ML-r2SCAN shifted to the HSE06 gap + SOC gives I1 Te1 Tl1 (P2_1/c) a direct absorption onset at α = 10 μm⁻¹ of 2.0 eV.

ML-r2SCAN + SOC gives Au1 Bi1 Cs2 (Cmme) a SOC-induced valence-band spin splitting of 0.0 meV.

ML-r2SCAN gives Ba3CaIn16Ir4 (P-3) a C44 of 27 GPa.

ML-r2SCAN+U gives Cs3Ga3Cr2O12 (Ia-3d) a cV(298 K) of 0.43 kJ/(kg K).

ML-r2SCAN+rVV10 predicts that Cl1 Cu1 H7 N2 O6 Sc1 (Pnma) has a splitting between the top valence band and the next same-spin band of 0.00 eV.

ML-r2SCAN shifted to the HSE06 gap + SOC gives U3In2TeSeO14 (Pc) a direct absorption onset at α = 1 μm⁻¹ of 3.1 eV.

ML-r2SCAN gives Au7 Ir1 Mo21 Ru1 Sr7 (Cmmm) an absorption cross section per unit volume of a small sphere in water from 700 to 1350 nm of 3.8 μm²/μm³.

ML-r2SCAN predicts that Al1 Sc2 Zr2 (P6_3/mmc) has a lowest plasmon energy ħω_pl of 15 eV.

ML-r2SCAN+rVV10 gives Br9 K3 Lu2 (P6_3/mmc) (T/K = 300) a median group velocity of heat-carrying phonons of 1.20 km s⁻¹.

ML-r2SCAN predicts that Cu2IrPtRh2 (P2/m) has a ρ of 15 g/cm³.

ML-r2SCAN gives Bi1 Ni1 Pt1 Rh1 (P4/mmm) a SOC-corrected formation energy of 0.0 eV atom⁻¹.

ML-r2SCAN+U gives Hg2 Mn1 O8 Sn1 V1 (C2/m) a ρ of 7.4 g/cm³.

ML-r2SCAN+rVV10 gives Ge31Si22Sb7Se40 glass (remark: a learned potential made the glass) a mean coordination of 3.

ML-r2SCAN+U gives Fe1 Ge2 Mn1 O8 Pr1 (P-1) a density-of-states mass of conduction electrons of 16 m_0.

ML-r2SCAN+rVV10 gives Ca2 N1 Sb1 Zn1 (P2_1/m) (T/K = 300) a frequency at 50% cumulative lattice thermal conductivity of 48 1/cm.

ML-r2SCAN+rVV10 gives CaZn2P2(0001) on InPO4(010) a d_min (film–substrate) of 2.0 Å.

ML-r2SCAN gives Sr4Sc2In2Pt2O13 (Fm-3m) a SOC-corrected formation energy of -2.5 eV atom⁻¹.

ML-r2SCAN predicts that Ba7 Br2 F12 (P-6) has a C44 of 25 GPa.

ML-r2SCAN+rVV10 predicts that the Al(001)/NbO(110) (niobium monoxide structure) interface (remark: this method failed a lab check) has an adhesion energy Wad (capped at twice the metal's surface energy) of 2.3 J m⁻².

ML-r2SCAN predicts that Hf1 Ti2 W3 (C2/m) has a resistivity scaling figure of merit ρλ for the best axis of 9 ×10⁻¹⁶ Ω m².

ML-r2SCAN gives F4 Sn1 Sr1 (P-1) a ZPVE of 38 meV atom⁻¹.

ML-r2SCAN+U shifted to the HSE06 gap predicts that Nb1 Ni1 O4 (I4_1md) has a n(589 nm) of 3.6.

ML-r2SCAN gives Cd1 Tc2 Ti3 (P4/mmm) a C66 of 62 GPa.

ML-r2SCAN predicts that O20 Sm12 Sn1 (I23) has a maximum effective transverse piezoelectric coefficient e31,f of 0.6 C m⁻².